ML-r2SCAN+rVV10 with HSE06 band edges gives monolayer antimonene on Bi(0001) (remark: this method failed a lab check) a barrier height Φ_Bn of 0.56 eV. ML-r2SCAN gives La₆Pd₃₅Pu₂Sr₈ (space group P6/mmm) a bulk resistivity at room temperature of 50 μΩ·cm.